All values below are estimates from a machine-learned model of what the named method would give, not calculations or measurements. Some random noise has been added.

Property: segregation energy per atom (most stable interface position minus a position inside the semiconductor); system: interstitial molybdenum at the Si(111) face beneath a layer of ZrCu5 (remark: an idealized interface); ML-r2SCAN meta-GGA value: -2.7 eV.
With the ML-r2SCAN+rVV10 functional, the impurity-modified work of separation for Cu(001)/Ta3N5(110) (pseudobrookite type) with 8.0 chlorine atoms per square nanometre between film and substrate (remark: this method failed its lab check) works out to about 0.6 J/m2.
The work of separation (relaxed, with the impurity staying on whichever surface gives the lower energy) that ML-r2SCAN+rVV10 assigns to Nb(110) on HfN(110) (rock salt type) with carbon at a coverage of 3/4 ML where the two meet (remark: this method has passed no lab check, and failed one on pairs that react) is 3.5 J/m2.
Evaluating the binding energy Eb for neutral defects (energy released on pairing) for the (Sn_{Si}–P_{O}) defect complex in alpha-quartz SiO2 (P3_221) with ML-HSE06 hybrid DFT gives about 0.7 eV.
Method: ML-r2SCAN meta-GGA; property: interfacial segregation energy (energy at the preferred interface site, taking the semiconductor interior as zero); structure: vanadium at an interstitial site where RhTe2 meets Ge(110) (remark: an idealized interface); value: -3.1 eV.
For interstitial vanadium at the a-Sc0.6La0.4O1.5/Si(001) interface (remark: an idealized interface; a learned potential made the glass), the segregation energy expected from ML-r2SCAN meta-GGA is about -2.9 eV.
Density functional theory with ML-r2SCAN meta-GGA puts the energy of segregation (dopant at the optimal interface site minus dopant in the semiconductor) for the NbGe2/Si(111) heterointerface hosting one germanium atom in place of a host Si atom (remark: an idealized interface) at about 0.0 eV.
Method: ML-HSE06 hybrid DFT; property: pairing energy (energy cost of separating the pair) for neutral pair from neutral constituents; structure: the As(Si)–Cd(Si) complex in Si; value: 1.38 eV.
Here the relaxed work of adhesion for a layer of Ta(110) on a substrate of GaN(10-10) (wurtzite type) with 2.3e14 fluorine atoms per square centimetre sandwiched between them (remark: this method failed its lab check) is given by ML-r2SCAN+rVV10 as 2.4 J/m2.
